Estimated by a model fitted to DFT

Compound	Symmetry	System	Functional	Result
zinc-blende GaAs	F-43m	Be_Ga-Cr_i associate	ML-estimated HSE06	complex binding energy for Be_Ga[1-] + Cr_i[2+] ⇌ (Be_Ga-Cr_i)[1+] (> 0 is attractive) 0.86 eV
α-Al2O3	-	Be_Al-H_i associate	surrogate HSE06	complex binding energy for Be_Al[1+] + H_i[1+] ⇌ (Be_Al-H_i)[2+] (> 0 is attractive) 0.38 eV
3C-SiC	-	B_C-Cu_i associate	estimated HSE06	complex binding energy for Fermi level in the middle of the gap (> 0 is attractive) 1.23 eV
monoclinic ZrO2	P2_1/c	Ba_Zr-Cl_O associate	ML-predicted HSE06	complex binding energy for neutral pair from neutral constituents (> 0 is attractive) 4.01 eV
ordered Hf0.5Zr0.5O2	Pc	P_Zr-Y_Zr associate, ordered alloy phase	estimated HSE06	complex binding energy for P_Zr[1+] + Y_Zr[1-] ⇌ (P_Zr-Y_Zr)[0] (> 0 is attractive) 0.43 eV
monoclinic HfO2	P2_1/c	Vac_Hf-O_i associate	ML-HSE06	complex binding energy for Vac_Hf[0] + O_i[1+] ⇌ (Vac_Hf-O_i)[1+] (> 0 is attractive) 2.09 eV
Si-I	-	Te_Si-Fe_i associate	surrogate HSE06	complex binding energy for Fermi level at the valence band maximum (> 0 is attractive) -0.6 eV
argutite (GeO2)	-	Li_Ge-N_O associate	estimated HSE06	complex binding energy for Li_Ge[2-] + N_O[0] ⇌ (Li_Ge-N_O)[2-] (> 0 is attractive) 0.47 eV